I4/mcm W2B(211) on Fm-3m LiCl(100), fit 2 was studied in ML-r²SCAN+rVV10 with HSE06 band edges (remark: this method failed a lab check), where its n-SBH equals 3.8 eV.
Within ML-r²SCAN+rVV10 with HSE06 band edges, P42/mnm ZnF2 (100) contacted by Fm-3m Ca (110), lattice match 4 (remark: this method failed a lab check) is found to have an n-SBH of 0.4 eV.